magnesium cadmium telluride MgCdTe2 (P-3m1, No. 164) by ML-r²SCAN+rVV10 => Young's modulus of elasticity 60 GPa